Output of a DFT surrogate for possibly hypothetical materials (not first-principles results)

Ta3Fe8Mo3Au4 (space group F-43m) by ML-r2SCAN meta-GGA → Drude plasma energy ħΩ_p 2.20 eV
BaNiIrSi2 (space group I-4m2, tetragonal) by ML-r2SCAN meta-GGA → predicted band gap 0.00 eV
monolayer MoSe2 on Ti3C2Cl2 by ML-r²SCAN+rVV10 → unrelaxed W_sep 0.28 J/m²
Cd2SeTe(110) covered by Ta3B4 by ML-r2SCAN meta-GGA → specific interfacial energy 1.72 J/m²
rhombohedral Al2O3(01-12) with a tetragonal Sr2ZnN2(110) overlayer by ML-r²SCAN+rVV10 with HSE06 band edges → VBM of the film relative to the substrate 2.45 eV
Cs2Sr2HfSe5 (space group C2/m, monoclinic) by ML-r2SCAN meta-GGA → ε_∞ (r2SCAN) 5.04
largely disordered RhSc/HfO2 interface by ML-r2SCAN meta-GGA (remark: a learned potential made the glass; this method failed a lab check) → Φ_m,eff 3.64 eV
amorphous W-Zr alloy (14 at.% Zr, balance W) by ML-r2SCAN meta-GGA (remark: a learned potential made the glass) → density 16.07 g/cc